crystal  space group  system  theory  remark  result
Sr₃LuAs₃  Cmce, No. 64  -  ML-HSE  -  predicted energy band gap 1.54 eV
Sb₃P₂RuO₁₆  Pm, No. 6  -  ML-r²SCAN+rVV10  -  bulk modulus 71 GPa
AgCoO₂ (0001)/RuB₂ (110)  -  -  ML-r²SCAN+rVV10  this method failed a lab check  work of separation 2.38 J/m²
Au4SiP8  I41/a  -  ML-HSE  -  predicted energy band gap 1.25 eV
amorphous Si66Ta26Y8 oxynitride with 6% N  -  -  ML-HSE  a learned potential made the glass  predicted Eg including tail states 4.42 eV
TlAlTe₂ (321) surface  I4/mcm, No. 140  -  ML-r²SCAN  -  specific surface energy 0.21 J/m²
K₃Na₂InF₆  C2/m, No. 12  -  ML-r²SCAN+rVV10  -  conduction-band effective mass 1.05 m_0
amorphous SiO₂/HfO₂ gate stack with 75% Lu–25% Pm oxide dipole layer  -  -  ML-r²SCAN  a learned potential made the glass; this method failed a lab check; the HfO2 is largely crystalline  ΔVT -0.315 V
CdAlGeAs3  I-42d  interstitial As  ML-HSE  further charges may be stable  (0/+1) thermodynamic transition level above the valence band edge 0.63 eV
C₈H₁₈S₂Te  C2/c, No. 15  -  ML-r²SCAN+rVV10  without LO-TO splitting  maximum zone-center phonon frequency (no LO-TO splitting) 3125 cm-1
RaSnO₃  R3̄, No. 148  point defect V(O)  ML-r²SCAN with HSE06 band edges  further charges may be stable  (0/+1) thermodynamic transition level above the valence band edge 2.66 eV
Sr₂Pt₃ZnGe₄  P4̄m2, No. 115  -  ML-r²SCAN  -  ħω_p 4.91 eV